# ML estimates for materials that may not exist (not simulated directly)

ML-r2SCAN+U predicts that K2Mn(PO4)2 in P2_12_12_1 has a modulus of rigidity (G) of 26.3 GPa. ML-r²SCAN predicts that beryllium tin nitride (BeSnN2) in I-42d has a static relative permittivity of 11.8. ML-r2SCAN with HSE06 band edges gives Eu at the Al position in Al7BN8 in Cm (in the growth limit that most favours this defect) (remark: further charges may be stable) an E_form (EF at midgap) of 2.60 eV. ML-r2SCAN+rVV10 gives the (010) surface of Na2GeS3 in Cmc21 (from the bulk band edges) an E_vac − E_VBM of 5.48 eV. ML-HSE06 gives sodium scandium bismuth sulfide (Na2ScBiS4) in Imma an estimated electronic band gap of 2.59 eV. ML-r²SCAN gives sodium rhodium boride (NaRh6B4) in P6/mmm a Drude plasma energy ħΩ_p of 4.46 eV. ML-r2SCAN+rVV10 gives single-layer MoSSe (S side down) supported on Ru (0001) a work of adhesion W_adh for rigid separation of 1.68 J/m². ML-r²SCAN predicts that a dilute Si impurity in Au in P6_3/mmc has an E_sol relative to the pure solute element of 0.92 eV. ML-r²SCAN predicts that amorphous Al74Si20Ge6 oxide (remark: a learned potential made the glass) has a low-frequency dielectric constant of 7.6. ML-HSE06 gives U2V2O11 in P21/c a high-frequency relative permittivity of 3.51. ML-r²SCAN predicts that Mg3ZrMn3Ge3B3 in Cmmm has an enthalpy of formation of -0.33 eV per atom. ML-r2SCAN and r2SCAN+rVV10 gives OsO2F3 in Pc a static relative permittivity of 5.78. ML-r²SCAN predicts that the Hf-Nb-Rh compound HfNbRh6 in P4/mmm has an estimated electronic band gap of 0.00 eV. ML-r²SCAN gives HfZn/SiO2 (remark: a learned potential made the glass; this method failed a lab check) an eWF of 3.93 eV. ML-r2SCAN with HSE06 band edges predicts that Cr at the Ge position in GeO2 in P3_121 (remark: further charges may be stable) has a (0/1+) charge transition level above the VBM of 2.49 eV. ML-r²SCAN predicts that titanium nickel arsenide (Ti3Ni7As4) in C2/m has an estimated electronic band gap of 0.00 eV.